# Learned estimates of DFT results (not simulated directly)

FeHfZr₂ (space group Cmcm, #63) / ML-r2SCAN meta-GGA / plasma frequency: 2.67 eV
GeLa₅Nb₄S₁₁ (space group C2/c, #15) / ML-r2SCAN+rVV10 / plasma frequency: 1.53 eV
titanium nitride (space group Fm3̄m, #225) / ML-r2SCAN meta-GGA / plasma energy in r2SCAN: 7.92 eV
AuHfPt4Si2 (space group Amm2) / ML-r2SCAN meta-GGA / plasma frequency: 3.73 eV
Ti2FeNiSn2Ga2 (space group P-4m2) / ML-r2SCAN meta-GGA / plasma frequency: 2.67 eV
AgAu₂V (space group P4/mmm, #123) / ML-r2SCAN meta-GGA / plasma frequency: 4.49 eV
Er₃Pt₂Si₃ (space group Cmcm, #63) / ML-r2SCAN meta-GGA / plasma frequency: 2.86 eV
Bi₂FeSc₃Ti₂ (space group I4/mcm, #140) / ML-r2SCAN meta-GGA / plasma frequency: 1.78 eV